# Surrogate-model predictions (not calculations)

Calculations on a (0001)-oriented GaZrTaO₆ surface (P321) with ML-DFT-r2SCAN yield an ionisation energy of 7.74 eV.
Calculations on a (112)-oriented Li₄SrAl₂N₄ surface (P4/nbm) with ML-DFT-r2SCAN yield an ionisation energy of 2.78 eV.
Calculations on a (010)-oriented PbHf₃O₈ surface (Immm) with ML-DFT-r2SCAN yield an ionisation energy of 7.48 eV.
With ML-DFT-r2SCAN, we obtain for a (010)-oriented K₂TiTeO₆ surface (P2/c) an ionisation energy of 5.26 eV.